Compound	Symmetry	Functional	Remark	Result
Sr4GaS2I4O	Ibam	ML-r2SCAN and r2SCAN+rVV10	-	ε(0) 11.1
Ca₂GaPo₂BiO₉	No. 8	ML-PBE0	-	ΔHf -1.73 eV per atom
KTa₀.₇₅Nb₀.₂₅O₃/YScO₃ interface (substrate: NdScO₃(001))	-	an ML model of a dielectric-dependent hybrid with spin–orbit coupling	this method failed a lab check	conduction-band offset (YScO₃ minus KTa₀.₇₅Nb₀.₂₅O₃) 3.04 eV
rhombohedral CaPdF₆(011̄2) covered by fcc Pd(110)	-	ML-r2SCAN+rVV10 with HSE06 band edges	this method failed a lab check	Ec − EF at the interface 0.78 eV